Surrogate-model predictions

{"formula": "Os(0001) on NbC(110) (rock salt structure)", "xc": "ML-r2SCAN+rVV10", "remark": "this method has passed no lab check, and failed one on pairs that react", "work of separation [J/m²]": 5.02}
{"formula": "Ti3O(0001) grown on LaZn(111)", "xc": "ML-r2SCAN+rVV10", "work of separation [J/m²]": 2.84}
{"formula": "Al(110) grown on Ta2B(001)", "xc": "ML-r2SCAN+rVV10", "work of separation [J/m²]": 3.6}
{"formula": "Ir(100) grown on HoTl(100)", "xc": "ML-r2SCAN+rVV10", "work of separation [J/m²]": 5.06}
{"formula": "Zr2Se(100) grown on HfTe3(001)", "xc": "ML-r2SCAN+rVV10", "work of separation [J/m²]": 1.07}
{"formula": "P-31c Ti3O(10-10) on Fd-3m HfMo2(111)", "xc": "ML-r2SCAN+rVV10", "work of separation [J/m²]": 4.49}
{"formula": "LaPb3(110) grown on Ac(111)", "xc": "ML-r2SCAN+rVV10", "work of separation [J/m²]": 1.81}
{"formula": "TiB(001) grown on cubic HfO2(111)", "xc": "ML-r2SCAN+rVV10", "remark": "this method failed a lab check: work of separation", "work of separation [J/m²]": 1.87}
{"formula": "film of Cu(111) on TiSi(110)", "xc": "ML-r2SCAN+rVV10", "remark": "this method has passed no lab check, and failed one on pairs that react", "work of separation [J/m²]": 2.71}
{"formula": "film of Co(0001) on Y-terminated YB2(11−21)", "xc": "ML-r2SCAN+rVV10", "remark": "this method has passed no lab check, and failed one on pairs that react", "work of separation [J/m²]": 2.34}
{"formula": "BaH2(100) grown on PaOBr3(10-1)", "xc": "ML-r2SCAN+rVV10", "work of separation [J/m²]": 0.66}
{"formula": "In(101) grown on SrAl4O7(110)", "xc": "ML-r2SCAN+rVV10", "remark": "this method failed a lab check: work of separation", "work of separation [J/m²]": 1.01}
{"formula": "P63/mmc Hf(10-11) on Fm-3m CsH(100)", "xc": "ML-r2SCAN+rVV10", "remark": "this method failed a lab check: work of separation", "work of separation [J/m²]": 1}
{"formula": "Pt2B(0001) grown on SiO2(001) (P41212)", "xc": "ML-r2SCAN+rVV10", "remark": "this method failed a lab check: work of separation", "work of separation [J/m²]": 1.64}
{"formula": "SrPd5(10-10) grown on SrMoO4(001)", "xc": "ML-r2SCAN+rVV10", "remark": "this method failed a lab check: work of separation", "work of separation [J/m²]": 0.88}
{"formula": "R-3m RbHoS2(0001) on P4/nmm LaOCl(001)", "xc": "ML-r2SCAN+rVV10", "work of separation [J/m²]": 0.19}
{"formula": "Zr5Te4(100) grown on WSi2(110)", "xc": "ML-r2SCAN+rVV10", "work of separation [J/m²]": 1.23}
{"formula": "Cu(100) grown on Cu2CdSiS4(110)", "xc": "ML-r2SCAN+rVV10", "remark": "this method failed a lab check: work of separation", "work of separation [J/m²]": 1.08}
{"formula": "R-3m AgScO2(0001) on R-3c RhF3(01-12)", "xc": "ML-r2SCAN+rVV10", "work of separation [J/m²]": 1.22}
{"formula": "CuScO2(11-22) grown on LiBr(110)", "xc": "ML-r2SCAN+rVV10", "work of separation [J/m²]": 0.99}
{"formula": "tetragonal BaTiO3(210) grown on CsAu(110)", "xc": "ML-r2SCAN+rVV10", "work of separation [J/m²]": 0.81}
{"formula": "HfH2(101) grown on RbLaO2(0001)", "xc": "ML-r2SCAN+rVV10", "remark": "this method failed a lab check: work of separation", "work of separation [J/m²]": 0.22}
{"formula": "P-62m Pd2Si(0001) on F-43m GaN(111)A", "xc": "ML-r2SCAN+rVV10", "remark": "this method failed a lab check: work of separation", "work of separation [J/m²]": 3.38}
{"formula": "TaC(100) grown on Te(10-10)", "xc": "ML-r2SCAN+rVV10", "remark": "this method failed a lab check: work of separation", "work of separation [J/m²]": 1.36}